# Values estimated by a neural network for real and hypothetical materials (not simulated directly)

orthorhombic Rb<sub>2</sub>Pd<sub>3</sub>O<sub>4</sub> (space group Fddd, No. 70) was studied in ML-DFT-r2SCAN, where its static dielectric constant equals 8.7.